Estimated by a model fitted to DFT

With surrogate r2SCAN+rVV10, we obtain for the CuAl2-type Ni2B(112)/Pt(001) interface (remark: this method has passed no lab check, and failed one on pairs that react) a W_sep of 4.3 J/m^2.
With surrogate r2SCAN+rVV10, we obtain for orthorhombic CaTi2O4(001)/δ-ZnCl2(010) (remark: this method failed a lab check: work of separation) a W_sep of 1.4 J/m^2.
With surrogate r2SCAN+rVV10, we obtain for the orthorhombic perovskite-type YAlO3(100)/Y(0001) interface (remark: this method failed a lab check: a work of adhesion's change between two substrates) a W_sep of 2 J/m^2.
Calculations on the orthorhombic perovskite-type LaGaO3(120)/Re(0001) interface with surrogate r2SCAN+rVV10 (remark: this method failed a lab check: a work of adhesion's change between two substrates) yield a W_sep of 1.7 J/m^2.